## CuPtSn2 [P-3m1, #164]
ML-DFT (r2SCAN) results
intraband plasma frequency: 7.09 eV

## amorphous Se70S21Ga9
ML-DFT (r2SCAN) results
remark: a learned potential made the glass
zero-frequency dielectric constant: 8.4

## Zn3(AsO4)2 [P21/c], Al on Zn's site, in the growth that favours it most
ML-r2SCAN with HSE06 band edges results
remark: further charges may be stable
defect formation enthalpy with the Fermi energy at midgap: -0.05 eV

## amorphous Si0.79Sc0.15Al0.06O1.22N0.45
an ML model of a learned potential results
specific mass: 2.69 g/cm^3

## Mn4Nb7Pd2(001) [C2/m, #12]
ML-DFT (r2SCAN) results
γ_surf: 2.07 J/m^2

## FeInAl [Pmmm], (010) surface
ML-RPBE results
energy of adsorption of CO (GGA-RPBE): -1.12 eV

## Cr3Co deposited on amorphous HfSiO4
ML-DFT (r2SCAN) results
remark: a learned potential made the glass
unrelaxed W_sep: 1.68 J/m^2

## rhombohedral Al2O3(01-12)/orthorhombic BaTiO3(100) heterointerface, fit 2
ML-r2SCAN+rVV10 with HSE06 band edges results
VBO (film − the substrate): -0.46 eV

## Ru [Fm-3m], dilute Au solute
ML-DFT (r2SCAN) results
enthalpy of dissolution of the solute from its elemental form: 1.31 eV

## Mg3OPb(111) [Pm-3m, #221], from the bulk band edges
ML-hybrid DFT (HSE06) results
ionisation energy: 4.38 eV

## interface between La(001) and Li-terminated LiAlO2(101)
ML-r2SCAN+rVV10 with HSE06 band edges results
Φ_Bn: 1.13 eV

## LaTl3 [Pm-3m, #221]
ML-DFT (r2SCAN) results
formation energy from the elements: -0.44 eV per atom

## CdO6P2 [P3, #143], at 300 K
ML-r2SCAN+rVV10 results
lattice thermal conductivity without isotope scattering: 2.41 W/(m K)

## C2LiN2S2Ti4 [Cmmm, #65]
ML-DFT (r2SCAN) results
bulk modulus B: 131 GPa

## Al0.875Ga0.125As0.5P0.5/Ge heterojunction, strained to Si0.25Ge0.75 (110)
ML-HSE06 with spin–orbit coupling results
remark: this method failed a lab check
CBO (second layer − the first layer): 0.09 eV

## Sc2SeS2 [Immm], Pt on Se's site
ML-DD-RSH-CAM results
remark: further charges may be stable
(+/0) CTL above the VBM: 1.06 eV